ML estimates for materials that may not exist.

With ML-HSE06 + SOC, we obtain for InAs0.6875P0.3125/AlAs0.375Sb0.625 on InAs(001) (remark: this method failed a lab check) an electron barrier from the first layer into the second of 1.00 eV.
Calculations on Ca3SeO6 (R-3) with ML-r2SCAN, quasi-harmonic to first order yield a mean linear thermal expansion at 300 K by r2SCAN of 8.1 10⁻⁶/K.
Calculations on PdIrTeO6 (C2) with ML-r²SCAN yield a bulk modulus of 138 GPa.
With ML-r²SCAN, we obtain for the GaN(0001)–NbNi3 interface an interface energy of 1.92 J/m².
With ML-HSE06, we obtain for the (010) Mg3SiMo4O17 surface (C2) (from the bulk band edges) an ionization energy of 9.04 eV.
With ML-r²SCAN, we obtain for Ba2CaIr (P4/nmm) a formation energy of -0.25 eV per atom.
Calculations on Fe on Sr's site in SrSiN2 (P21/c) with ML-HSE06 (remark: further charges may be stable) yield a transition level above valence band (+1/0) of 0.27 eV.
With ML-r²SCAN, we obtain for HfSiC2 (P212121) a predicted band gap of 0.44 eV.
Calculations on the (10-17) surface of ZnTl2SnO6 (zinc thallium tin oxide) (R3) with ML-r2SCAN+rVV10 yield a surface energy of 1.18 J/m².
Calculations on ordered K0.75Li0.25Br (R-3c) with ML-r2SCAN+rVV10 yield a formation energy of -1.90 eV per atom.
With ML-r2SCAN+rVV10, we obtain for the 1L Sb2Te3/Ga(010) interface a unrelaxed work of separation of 0.78 J/m².
With ML-PBEsol, we obtain for Sr5V6O18 (strontium vanadium oxide) (Cmmm) a predicted band gap of 0.00 eV.